Output of a DFT surrogate for materials that may not exist (not first-principles results)

ML-r²SCAN+rVV10 with HSE06 band edges gives R$\bar{3}$m PdCoO$_{2}$(0001) deposited on Immm Sr$_{2}$PdO$_{3}$(001) (remark: this method failed a lab check) an n-type barrier height of 0.5 eV.

ML-r²SCAN+rVV10 with HSE06 band edges gives P2$_{1}$/m NbSe$_{3}$(001) deposited on P2$_{1}$/c SrNb$_{2}$O$_{6}$(010) (remark: this method failed a lab check) an n-type barrier height of 1.4 eV.